Estimates, from a fitted model

# ML-estimated band-gap energy [electron volts]; ML-estimated static dielectric constant ε_s; ML-estimated bulk modulus [GPa]; ML-estimated formation enthalpy [eV/atom]; ML-estimated hardness [HV]
Ag3SBr0.2Cl0.8: 1.29, 15.1, 47.2, -0.29, 48.9
AgIn0.15Al0.85S2: 3.02, 7.8, 66, -0.85, 232
Ga0.6Sb1.4Se0.3: 0.65, 20.2, 38.4, -0.25, 295
I-42d Li0.75Au0.2In0.3Sb0.7Te2: 0.59, 51, 31.5, -0.46, 91
Cd1.002Sb0.028Te0.194S0.776 (#216): 1.75, 9.8, 57, -0.68, 127
CdDyTlS3: 2.30, 19.2, 42.1, -1.32, 173
PrIn2.97Cr0.03S6: 1.08, 22.4, 68, -1.15, 255
CoSrSO: 1.38, 12.2, 69, -1.85, 382